Estimates, from a fitted model

For each compound: ML-estimated bulk modulus [GPa]; ML-estimated total thermal conductivity [W m⁻¹ K⁻¹]; ML-estimated volume per atom [Å³]; ML-estimated elastic modulus E [GPa]
InCO3 [R-3c] = 99 5.4 11.68 104
calcium manganese cadmium oxide CaMn6.3Cd0.7O12 [R-3] = 185 3.59 10.22 179
HfCu2 intermetallic = 133 23.7 14.97 138
K2H2PbC8I4O6 = 14.8 1.33 20.1 17.6
Zr2CdGa intermetallic = 101 19.0 20.1 130
Li(RhSb3)4 [Im-3] = 97 3.34 23.2 115
Ge3Te2 = 38.2 2.86 25.7 53
Ta6AlGeC4 = 239 14.5 13.06 313